- Ba0.5Ca0.5ZrO3/SrZr0.75Hf0.25O3 heterojunction grown on BiIn0.75Lu0.25O3(001): an ML model of a dielectric-dependent hybrid with spin–orbit coupling (remark: this method failed a lab check) E_c(second layer) - E_c(first layer) 0.4 eV
- PbZrO3/Ba0.5Pb0.5HfO3 on LaInO3(001): an ML model of a dielectric-dependent hybrid with spin–orbit coupling (remark: this method failed a lab check) E_c(second layer) - E_c(first layer) 0.6 eV